TmAsP2O9 (space group I4_1/amd), manganese atom occupying a thulium lattice site
functional: ML-r2SCAN with HSE06 band edges
remark: further charges may be stable; 4f levels left out
transition level ε(+/0) measured from the VBM: 0.69 eV

CaZn2As2 (space group P-3m1), selenium atom occupying an arsenic lattice site
functional: ML-HSE06
remark: further charges may be stable
transition level ε(+/0) measured from the VBM: 1.22 eV

Be3Zn3P4 (space group Pm), Fe on Be's site
functional: ML-r2SCAN+rVV10 with HSE06 band edges
remark: further charges may be stable
transition level ε(+/0) measured from the VBM: 0.17 eV

VCoSn (space group F-43m), cobalt monovacancy
functional: ML-r2SCAN with HSE06 band edges
remark: further charges may be stable
transition level ε(+/0) measured from the VBM: 0.88 eV

Ti3Si7O20 (space group Cmmm), interstitial hydrogen atom
functional: ML-HSE06
remark: further charges may be stable
transition level ε(+/0) measured from the VBM: 3.38 eV

ordered Ga1.75Al0.25O3 (space group P-1), carbon atom occupying an oxygen lattice site
functional: ML-HSE06
remark: further charges may be stable
transition level ε(+/0) measured from the VBM: 2.52 eV

orthopyroxene magnesium metagermanate, niobium atom occupying a germanium lattice site
functional: ML-HSE06
remark: further charges may be stable
transition level ε(+/0) measured from the VBM: 3.97 eV

Suzuki phase Na6CdCl8, platinum atom occupying a cadmium lattice site
functional: ML-r2SCAN with HSE06 band edges
remark: further charges may be stable
transition level ε(+/0) measured from the VBM: 1.86 eV

Nb2PS10 (space group P2_12_12), fluorine atom occupying a sulfur lattice site
functional: ML-r2SCAN+rVV10 with HSE06 band edges
remark: further charges may be stable
transition level ε(+/0) measured from the VBM: 0.51 eV

BeS (beryllium sulphide) (space group F-43m), aluminum atom occupying a beryllium lattice site
functional: ML-DD-RSH-CAM
remark: further charges may be stable
transition level ε(+/0) measured from the VBM: 4.52 eV

YMo2SbO9 (space group C2/c), Zr on Y's site
functional: ML-r2SCAN with HSE06 band edges
remark: further charges may be stable
transition level ε(+/0) measured from the VBM: 3.13 eV

Sc2O3 (scandia) (space group C2/m), zirconium atom occupying a scandium lattice site
functional: ML-HSE06
remark: further charges may be stable
transition level ε(+/0) measured from the VBM: 4.80 eV

Mg2HfO4 (space group C2/m), N on O's site
functional: ML-r2SCAN with HSE06 band edges
remark: further charges may be stable
transition level ε(+/0) measured from the VBM: 1.01 eV

YAgTe2 (space group P-421m), Mg on Y's site
functional: ML-DD-RSH-CAM
remark: further charges may be stable
transition level ε(+/0) measured from the VBM: 0.01 eV

ZnSiP2 (zinc silicon phosphide) (space group I-42d), niobium atom occupying a silicon lattice site
functional: ML-r2SCAN with HSE06 band edges
remark: further charges may be stable
transition level ε(+/0) measured from the VBM: 0.73 eV

ordered Cd0.5Zn0.5Te (space group R3m), holmium atom occupying a cadmium lattice site
functional: ML-r2SCAN+rVV10 with HSE06 band edges
remark: further charges may be stable; 4f levels left out
transition level ε(+/0) measured from the VBM: 1.65 eV